ML estimates for possibly hypothetical materials (not calculations)

[ML-r²SCAN] Mg15NiSi16As32 in P2, no. 3: Young modulus = 82 GPa
[ML-r²SCAN] CaZr15Pt16 in Cm, no. 8: Young modulus = 134 GPa
[ML-r²SCAN] LiSr4CeHg4P7 in R3m, no. 160: Young modulus = 75 GPa
[ML-r2SCAN+rVV10] KNaH6PbO6 in P2, no. 3: Young modulus = 47.2 GPa
[ML-r²SCAN] Nb2MnRh9 in P4/mmm, no. 123: Young modulus = 362 GPa
[ML-r²SCAN] TaRuP in Pnma: Young modulus = 332 GPa
[ML-r²SCAN] NbV24Sn3O4 in R-3m, no. 166: Young modulus = 229 GPa
[ML-r2SCAN+D4] Zr3Tb2Se4 in Immm, no. 71: Young modulus = 120 GPa
[ML-r²SCAN] Rh7In3 in C2/m, no. 12: Young modulus = 201 GPa
[ML-r2SCAN+rVV10] CdBe4N2H4Cl2 in C2/m: Young modulus = 51 GPa
[ML-r²SCAN] ZnCrCu3S9 in I4/mmm, no. 139: Young modulus = 85 GPa
[ML-r²SCAN] BaCa3S4 in P3m1: Young modulus = 75 GPa
[ML-r²SCAN] Y3NiPdCuAl3 in P-6, no. 174: Young modulus = 108 GPa
[ML-r2SCAN+U+rVV10] Lu4Mn3GePbO15 in P-1, no. 2: Young modulus = 226 GPa
[ML-r²SCAN] Ti5Na4Au in P4/mmm, no. 123: Young modulus = 48.2 GPa
[ML-r2SCAN+rVV10] Ba4Ta2O7 in Pmmn, no. 59: Young modulus = 131 GPa